# Values estimated by a neural network for known or invented materials (not simulated directly)

Q: What does ML-DFT (r2SCAN) give for Cu₂Ti₃Hf in P4mm, No. 99?
A: The free-carrier plasma frequency is 3.14 eV.

Task: estimate the ML-DFT (r2SCAN) result for Hf₂Mg₂C₃ in C2/m, No. 12.
Answer: free-carrier plasma frequency 2.49 eV

Q: What does ML-DFT (r2SCAN) give for AlNi₅Mn₂ in R3, No. 146?
A: The free-carrier plasma frequency is 3.75 eV.

Task: estimate the ML-DFT (r2SCAN) result for In₆CuSr₁₂ in R3̄, No. 148.
Answer: free-carrier plasma frequency 1.46 eV

Task: estimate the ML-DFT (r2SCAN) result for W₂ZrGe₂ in I4/mmm, No. 139.
Answer: free-carrier plasma frequency 4.11 eV

Task: estimate the ML-DFT (r2SCAN) result for Hf4Rh12P in Im-3m.
Answer: free-carrier plasma frequency 3.88 eV

Q: What does ML-DFT (r2SCAN) give for SnFe₆La₁₂ in Im3̄, No. 204?
A: The free-carrier plasma frequency is 1.83 eV.

Q: What does ML-DFT (r2SCAN) give for Ga₂NiPd in Fd3̄m, No. 227?
A: The free-carrier plasma frequency is 6.57 eV.

Q: What does ML-DFT (r2SCAN) give for VPd₃Sr₂ in P6₃/mmc, No. 194?
A: The free-carrier plasma frequency is 2.21 eV.

Task: estimate the ML-DFT (r2SCAN) result for Ni6PtSb in Fm-3m.
Answer: free-carrier plasma frequency 3.83 eV

Q: What does ML-r2SCAN+rVV10 give for Bi₂AuSr in P4/nmm, No. 129?
A: The free-carrier plasma frequency is 4.76 eV.

Task: estimate the ML-DFT (r2SCAN) result for Au₇Sn₆Zn₄Y₄ in P4mm, No. 99.
Answer: free-carrier plasma frequency 3.73 eV

Task: estimate the ML-r2SCAN+rVV10 result for Fe2Ni9Sb in F222.
Answer: free-carrier plasma frequency 3.86 eV

Task: estimate the ML-DFT (r2SCAN) result for Fe₆GaAl₈Ta₃Yb₃ in Pmmm, No. 47.
Answer: free-carrier plasma frequency 1.86 eV

Q: What does ML-DFT (r2SCAN) give for RuRhMn₂ in F4̄3m, No. 216?
A: The free-carrier plasma frequency is 3.89 eV.

Q: What does ML-DFT (r2SCAN) give for Cu₁₅Sc₄Mo in P4/mmm, No. 123?
A: The free-carrier plasma frequency is 3.52 eV.

Q: What does ML-DFT (r2SCAN) give for Ag₇Ru in Fm3̄m, No. 225?
A: The free-carrier plasma frequency is 4.52 eV.

Q: What does ML-DFT (r2SCAN) give for Ti₂ScEuSi₃ in Pmmm, No. 47?
A: The free-carrier plasma frequency is 1.68 eV.

Task: estimate the ML-DFT (r2SCAN) result for Ga₂CrTi₆₃Ca in Amm2, No. 38.
Answer: free-carrier plasma frequency 1.47 eV

Q: What does ML-r2SCAN, from the Fermi surface give for Zr7Ni2Ga in Pmmn?
A: The mean intraband plasma frequency is 2.11 eV.

Q: What does ML-DFT (r2SCAN) give for HfMgTiNi9 in P-4n2?
A: The free-carrier plasma frequency is 3.01 eV.

Task: estimate the ML-DFT (r2SCAN) result for InCo₄Dy₇Ge₁₂ in P4/m, No. 83.
Answer: free-carrier plasma frequency 2.42 eV

Q: What does ML-r2SCAN+U give for Cu₂FeBa₂O₆ in C2/m, No. 12?
A: The free-carrier plasma frequency is 1.43 eV.

Q: What does ML-DFT (r2SCAN) give for Cu₄Pd₁₃Pr₆ in Im3̄m, No. 229?
A: The free-carrier plasma frequency is 2.72 eV.

Q: What does ML-DFT (r2SCAN) give for CuSSn3 in P-1?
A: The free-carrier plasma frequency is 3.91 eV.

Q: What does ML-DFT (r2SCAN) give for FrLaNi4 in F-43m?
A: The free-carrier plasma frequency is 2.59 eV.

Task: estimate the ML-DFT (r2SCAN) result for Sn₄TcTi in I422, No. 97.
Answer: free-carrier plasma frequency 2.84 eV

Q: What does ML-DFT (r2SCAN) give for MoZn₄N₄ in P4̄2₁m, No. 113?
A: The free-carrier plasma frequency is 1.29 eV.

Task: estimate the ML-DFT (r2SCAN) result for ErAu2In in P4/mmm.
Answer: free-carrier plasma frequency 6.36 eV

Q: What does ML-DFT (r2SCAN) give for Pd₃Sr₂Si₅ in Ibam, No. 72?
A: The free-carrier plasma frequency is 3.54 eV.

Task: estimate the ML-DFT (r2SCAN) result for CuNi₃Y₂C₄ in P4̄m2, No. 115.
Answer: free-carrier plasma frequency 3.96 eV

Task: estimate the ML-DFT (r2SCAN) result for Al₄Ti₂C₅ in R3̄m, No. 166.
Answer: free-carrier plasma frequency 2.55 eV